# Learned estimates of DFT results for known or invented materials (not simulated directly)

Q: What does ML-HSE06 with spin–orbit coupling give for the interface of Ga0.9375In0.0625Sb with GaSb on a (001) GaSb substrate (remark: this method failed a lab check)?
A: The valence band offset (first layer relative to the second layer) is 0.0 eV.

Task: estimate the ML-r²SCAN+rVV10 result for Ag2P2S5F2 [C2/c].
Answer: hole effective mass mh* 1.9 m_e

Q: What does ML-r²SCAN+rVV10 give for 58La2O3-42P2O5 glass (mol%) (remark: a learned potential made the glass)?
A: The mass density is 5.0 g/cm3.

Task: estimate the ML-r²SCAN+D3 result for Ge40S48Te12 glass (remark: a learned potential made the glass).
Answer: formation energy per atom -0.2 eV atom⁻¹